## SnZn2Se4 in I-4, Sb at the Sn position (Sb_Sn)
ML-r2SCAN+rVV10 with HSE06 band edges results
remark: further charges may be stable
trap level Et − Ev (+1/0): 1.06 eV

## SnO2 in P21/c, Cl on O's site
ML-PBE0 results
remark: further charges may be stable
trap level Et − Ev (+1/0): 3.37 eV

## Cu2HgO2 in I41/amd, O vacancy (V_O)
ML-r2SCAN with HSE06 band edges results
remark: further charges may be stable
trap level Et − Ev (+1/0): 0.36 eV

## antifluorite beryllium carbide, Al at the Be position (Al_Be)
ML-HSE results
remark: further charges may be stable
trap level Et − Ev (+1/0): 1.87 eV

## GaZnAsTe in R3m, As vacancy (V_As)
ML-r2SCAN with HSE06 band edges results
remark: further charges may be stable
trap level Et − Ev (+1/0): 0.53 eV

## YAgS2 in Pnma, interstitial Ag
ML-r2SCAN with HSE06 band edges results
remark: further charges may be stable
trap level Et − Ev (+1/0): 2.64 eV

## molybdenum dinitride (MoN2) in P63/mmc, H in an interstitial position (H_i)
ML-HSE results
remark: further charges may be stable
trap level Et − Ev (+1/0): 1.49 eV

## MgBeSn2P4 in I-4, Si on P's site
ML-r2SCAN with HSE06 band edges results
remark: further charges may be stable
trap level Et − Ev (+1/0): 0.19 eV

## Zr2HfCa3N6 in C2/m, Mn at the Zr position (Mn_Zr)
ML-HSE results
remark: further charges may be stable
trap level Et − Ev (+1/0): 0.08 eV

## Cd2PdSrO5 in P21/c, Pd-on-Sr antisite defect (Pd_Sr)
ML-DD-RSH-CAM results
remark: further charges may be stable
trap level Et − Ev (+1/0): 1.33 eV

## Zr3TiO8 in P-1, Ti vacancy
ML-r2SCAN with HSE06 band edges results
remark: further charges may be stable
trap level Et − Ev (+1/0): 1.06 eV

## lithium aluminum disulfide (LiAlS2) in P-4m2, Bi at the Li position (Bi_Li)
ML-r2SCAN with HSE06 band edges results
remark: further charges may be stable
trap level Et − Ev (+1/0): 2.56 eV

## gallium oxide (Ga2O3) in Pbcn, H in an interstitial position (H_i)
ML-HSE results
remark: further charges may be stable
trap level Et − Ev (+1/0): 4.35 eV

## C6H10O3 in P-1, N at the O position (N_O)
ML-r2SCAN with HSE06 band edges results
remark: further charges may be stable
trap level Et − Ev (+1/0): 0.80 eV

## Li6HoB3O9 in P21/c, N at the O position (N_O)
ML-DD-RSH-CAM results
remark: further charges may be stable; 4f levels left out
trap level Et − Ev (+1/0): 2.19 eV

## Bi3LaSe6 in P21/m, vanadium at the Bi position
ML-HSE results
remark: further charges may be stable
trap level Et − Ev (+1/0): 0.21 eV